formula & space group & case & functional & remark & result \\
\hline
Cs6Hg4Cd & P63mc & - & ML-r2SCAN & - & plasma frequency 1.4 eV \\
Ti$_{2}$IBrCl$_{2}$ & Pmn2$_{1}$ & T = 300 K & ML-r2SCAN+U+rVV10 & - & isotopically pure lattice thermal conductivity 3 W m-1 K-1 \\
Ba$_{2}$MgZr$_{24}$IrO$_{52}$ & Fm$\bar{3}$m & - & ML-HSE06 & - & predicted E$_{g}$ 2.1 eV \\
Au2Ga on diamond(111) & - & - & ML-r2SCAN with HSE06 band edges & this method failed a lab check & φ$_{Bn}$ 4.2 eV \\
Al2PuCl8 & C2/c & (10-1) surface, from the bulk band edges & ML-r2SCAN+rVV10 & - & ionization potential (IP) 4.9 eV \\
arsenic (As) & R$\bar{3}$m & Ge as a dilute alloying solute & ML-r2SCAN+rVV10 & - & enthalpy of dissolution of the solute from its elemental form 0.2 eV \\
Y$_{5}$Be$_{3}$V$_{3}$Cr & Pnma & - & ML-r2SCAN & - & formation enthalpy 0.1 eV per atom \\
Ba$_{3}$(BO$_{3}$)Br$_{3}$ & P$\bar{1}$ & - & ML-r2SCAN & - & shear elastic modulus 13 GPa \\
BaZn$_{15}$S$_{16}$ & Pm & - & ML-r2SCAN & - & shear elastic modulus 32 GPa \\
KBr(001) covered by Sb(0001) & - & - & ML-r2SCAN+rVV10 with HSE06 band edges & - & φ$_{Bn}$ 3.1 eV \\
Ag$_{3}$VTe$_{4}$ & P$\bar{4}$3m & silver–vanadium anti-site defect pair, charge: 0 & ML-r2SCAN+rVV10 & - & swap energy ΔE$_{swap}$ for two nearby atoms 1.9 eV \\
As in Co at 550 K & - & - & ML-r2SCAN & - & segregation free energy at grain boundaries (ΔF$_{seg}$) -0.6 eV \\